Approximate values from a learned model for known or invented materials.

ScIn3 on GaN(0001)
functional: ML-r²SCAN
interfacial energy: 0.4 J m-2

a-Ti$_{0.38}$Si$_{0.26}$Ga$_{0.26}$Ta$_{0.1}$O$_{x}$
functional: ML-r²SCAN+rVV10
remark: a learned potential made the glass
formation energy E$_{f}$: -2.9 eV per atom

scandium digermanate [P2$_{1}$/c], carriers: electrons
functional: ML-HSE06 with spin-orbit coupling where it matters, over all directions
electron band mass: 0.7 m0

In$_{0.25}$Al$_{0.75}$As$_{0.375}$Sb$_{0.625}$/Zn$_{0.9375}$Mg$_{0.0625}$Se$_{0.25}$Te$_{0.75}$ heterostructure, (001) orientation, at the in-plane lattice constant of Zn$_{0.75}$Cd$_{0.25}$Se
functional: ML-HSE06 + SOC
remark: this method failed a lab check
VBM of the first layer relative to the second layer: 0.6 eV